| Formula | Symmetry | Theory | Second-order elastic constant C12 [GPa] |
|---|---|---|---|
| Ni₉VGe₂ | P4/mmm | ML-r2SCAN meta-GGA | 174 |
| ordered GaI₁.₂₅Cl₀.₇₅ | P1 | ML-r2SCAN+U | 3 |
| Pt₇SnGe₂ | I4/mmm | ML-r2SCAN meta-GGA | 192 |
| AlY₁₄Ba | Pm | ML-r2SCAN meta-GGA | 22 |
| Sn₄La₅Li₅N₁₂ | P-4b2 | ML-r2SCAN meta-GGA | 67 |
| Mn₃Ru₂Y₂B₄ | Fmmm | ML-r2SCAN meta-GGA | 99 |
| Al₂Ag₃Ca₄ | C2/m | ML-r2SCAN meta-GGA | 33 |
| SnCuAg₂F₈ | P2/m | ML-r2SCAN+U | 26 |